PbNb₂O₆ [C2/m, No. 12] / ML-r²SCAN / formation energy: -2.6 eV atom⁻¹
PbHfₓGe₁₋ₓO₃ (x = 0.25)–LaAlO₃ heterointerface on a (001) SrTiO₃ substrate / an ML model of a dielectric-dependent hybrid+SOC (remark: this method failed a lab check) / conduction-band offset (LaAlO₃ minus PbHf₀.₂₅Ge₀.₇₅O₃): 1.6 eV
Ti₁₃Se₂₄ [P-1, No. 2] / ML-r²SCAN / formation energy: -1.3 eV atom⁻¹
MgAl₃SiP₅ [P2₁, No. 4], (110) face, from the bulk band edges / ML-r²SCAN+rVV10 / VBM depth below vacuum: 5.8 eV
Dy3Y3HfB [P-3], (0001) surface / ML-GGA-PBEsol / work function Φ: 3.4 eV
SrMg2Sb2 [P-3m1], interstitial Sr, in the growth that favours it most / ML-r²SCAN+rVV10 with HSE06 band edges (remark: further charges may be stable) / midgap formation energy: 1.3 eV
HfO₂/CaPb interface, with 2 interfacial O atoms per nm² / ML-r²SCAN (remark: a learned potential made the glass; this method failed a lab check) / effective workfunction Φ_eff: 3.5 eV
a-Sb₁₀Te₄₃Se₄₇ / an ML model of a learned potential / ρ: 5.2 g/cm³